Values estimated by a neural network for real and hypothetical materials:

PbPdF₄ in I4/mcm, #140
functional: ML-r2SCAN with spin–orbit coupling
k-linear conduction-band spin-splitting coefficient: 0.0000 eV Å

RbLi(SeO₃)Cl₂ in P-1, #2
functional: ML-r2SCAN with spin–orbit coupling
k-linear conduction-band spin-splitting coefficient: 0.0000 eV Å

ZrSeOBr2 in P-1
functional: ML-r2SCAN with spin–orbit coupling
k-linear conduction-band spin-splitting coefficient: 0.0000 eV Å

Mg₈Zn₄Pt₃O₁₈ in R-3c, #167
functional: ML-r2SCAN with spin–orbit coupling
k-linear conduction-band spin-splitting coefficient: 0.0000 eV Å

NaPt₂S₃ in P-1, #2
functional: ML-r2SCAN with spin–orbit coupling
k-linear conduction-band spin-splitting coefficient: 0.0000 eV Å

Na₂Sr₄Y₂WO₁₆ in P4₂/mnm, #136
functional: ML-r2SCAN with spin–orbit coupling
k-linear conduction-band spin-splitting coefficient: 0.0000 eV Å

Hg₃CdF₈ in Pm-3m, #221
functional: ML-r2SCAN with spin–orbit coupling
k-linear conduction-band spin-splitting coefficient: 0.0000 eV Å

Sr₈Bi₄H₂S in I4/mmm, #139
functional: ML-r2SCAN with spin–orbit coupling
k-linear conduction-band spin-splitting coefficient: 0.0000 eV Å

LaAgZrS4 in Imma
functional: ML-r2SCAN with spin–orbit coupling
k-linear conduction-band spin-splitting coefficient: 0.0000 eV Å

Sr5Te4S in Immm
functional: ML-r2SCAN with spin–orbit coupling
k-linear conduction-band spin-splitting coefficient: 0.0000 eV Å

Pb(ThO₃)₂ in P2₁/c, #14
functional: ML-r2SCAN with spin–orbit coupling
k-linear conduction-band spin-splitting coefficient: 0.0000 eV Å

K₂U₃Ga₂P₄O₂₃ in P2₁/c, #14
functional: ML-r2SCAN with spin–orbit coupling
k-linear conduction-band spin-splitting coefficient: 0.0000 eV Å

Ho₂BiH₃ in C2/m, #12
functional: ML-r2SCAN with spin–orbit coupling
k-linear conduction-band spin-splitting coefficient: 0.0000 eV Å

Rb₂CaCeSe₄ in P2/m, #10
functional: ML-r2SCAN with spin–orbit coupling
k-linear conduction-band spin-splitting coefficient: 0.0000 eV Å

TlBaPS4 in Pnma
functional: ML-r2SCAN with spin–orbit coupling
k-linear conduction-band spin-splitting coefficient: 0.0000 eV Å

Li4Ag2H18Pb3O18 in Pbcm
functional: ML-r2SCAN with spin–orbit coupling
k-linear conduction-band spin-splitting coefficient: 0.0000 eV Å